Within ML-HSE06 on a learned potential's paths, tin diffusing interstitially in zinc aluminum tin phosphide ZnAl$_{2}$SnP$_{4}$ (space group I$\bar{4}$2m, #121) (ion charge: 3, path: the easiest) is found to have a migration energy of 0.96 eV.

Copper diffusion via vacancies in copper bismuth selenide CuBiSe$_{2}$ (space group I$\bar{4}$2d, #122) (ion charge: 1, path: the easiest) was studied in ML-HSE06 on a learned potential's paths, where its migration energy equals 0.70 eV.

Silicon diffusion via vacancies in manganese silicide Mn$_{4}$Si$_{3}$ (space group I222, #23) (path: the easiest) was studied in ML-r2SCAN on a learned potential's paths, where its migration energy equals 0.71 eV.

Boron diffusion via vacancies in B$_{8}$As$_{7}$P (space group F$\bar{4}$3m, #216) (ion charge: 3, path: the easiest) was studied in ML-HSE06 on a learned potential's paths, where its migration energy equals 3.48 eV.

Yttrium diffusion via vacancies in Y$_{2}$OS$_{2}$ (space group P4/nmm, #129) (ion charge: 3, path: the easiest) was studied in ML-r2SCAN+rVV10 on a learned potential's paths, where its migration energy equals 1.64 eV.

Thulium diffusing interstitially in thulium scandium oxide Tm$_{3}$Sc$_{5}$O$_{12}$ (space group Ia$\bar{3}$d, #230) (ion charge: 3, path: the easiest) was studied in ML-r2SCAN on a learned potential's paths, where its migration energy equals 1.75 eV.

Aluminum diffusing interstitially in gallium aluminum nitride Ga$_{3}$AlN$_{4}$ (space group P$\bar{4}$3m, #215) (ion charge: 3, path: the easiest) was studied in ML-r2SCAN on a learned potential's paths, where its migration energy equals 2.06 eV.

Within ML-r2SCAN on a learned potential's paths, phosphorus diffusion via vacancies in chromium monophosphide (CrP) (space group P$\bar{6}$m2, #187) (path: the easiest) is found to have a migration energy of 1.58 eV.

Within ML-r2SCAN on a learned potential's paths, Ge migration by the interstitial mechanism in Si3Ge6MoW2N18 (space group R-3m) (charge: 3, path: the easiest) is found to have a migration energy of 1.36 eV.

Within ML-r2SCAN on a learned potential's paths, chromium diffusion via vacancies in Cr$_{3}$MnPt$_{12}$ intermetallic (space group P4/mmm, #123) (path: the easiest) is found to have a migration energy of 2.21 eV.

Cadmium diffusion via vacancies in cadmium palladium oxide Cd$_{2}$PdO$_{4}$ (space group I4$_{1}$/acd, #142) (ion charge: 2, path: the easiest) was studied in ML-r2SCAN+U on a learned potential's paths, where its migration energy equals 0.77 eV.

Within ML-r2SCAN on a learned potential's paths, cobalt diffusion via vacancies in Fe$_{3}$Co$_{7}$ intermetallic (space group C2/m, #12) (path: the easiest) is found to have a migration energy of 1.20 eV.

Carbon diffusing interstitially in titanium monocarbide (TiC) (space group P$\bar{6}$m2, #187) (path: the easiest) was studied in ML-r2SCAN on a learned potential's paths, where its migration energy equals 0.50 eV.

Aluminum vacancy (Va_Al) diffusion in Al3ErPd2 (space group P6/mmm) (path: the easiest) was studied in ML-r2SCAN on a learned potential's paths, where its migration energy equals 0.89 eV.

Within ML-HSE06 on a learned potential's paths, strontium diffusion via vacancies in strontium metaantimonate (SrSb$_{2}$O$_{6}$) (space group P2, #3) (ion charge: 2, path: the easiest) is found to have a migration energy of 2.41 eV.

Within ML-r2SCAN on a learned potential's paths, Cu migration by the vacancy mechanism in SrYCuTe2Se (space group Cmcm) (charge: 1, path: the easiest) is found to have a migration energy of 0.89 eV.

Germanium diffusion via vacancies in magnesium vanadium germanide MgVGe (space group P4/nmm, #129) (path: the easiest) was studied in ML-r2SCAN on a learned potential's paths, where its migration energy equals 1.37 eV.

Within ML-r2SCAN on a learned potential's paths, manganese diffusing interstitially in manganese iron oxide MnFeO$_{3}$ (space group P$\bar{1}$, #2) (ion charge: 2, path: the easiest) is found to have a migration energy of 1.23 eV.

Within ML-HSE06 on a learned potential's paths, Ra migration by the interstitial mechanism in RaSrTi2O6 (space group P4/mmm) (charge: 2, path: the easiest) is found to have a migration energy of 0.44 eV.

Zn migration by the vacancy mechanism in Zn3BeSe4 (space group I-42m) (charge: 2, path: the easiest) was studied in ML-HSE06 on a learned potential's paths, where its migration energy equals 1.10 eV.

Zinc diffusing interstitially in Zn$_{4}$O$_{3}$Se (space group P$\bar{4}$3m, #215) (ion charge: 2, path: the easiest) was studied in ML-HSE06 on a learned potential's paths, where its migration energy equals 0.48 eV.

Within ML-r2SCAN on a learned potential's paths, oxygen diffusion via vacancies in calcium carbonate (CaCO$_{3}$) (space group P4/mmm, #123) (path: the easiest) is found to have a migration energy of 0.45 eV.

Within ML-r2SCAN on a learned potential's paths, Zn migration by the interstitial mechanism in ZnTe (space group P63mc) (charge: 2, path: the easiest) is found to have a migration energy of 0.33 eV.

Within ML-r2SCAN on a learned potential's paths, nickel diffusing interstitially in Ni$_{3}$AgAl$_{2}$ intermetallic (space group P4/mmm, #123) (path: the easiest) is found to have a migration energy of 0.23 eV.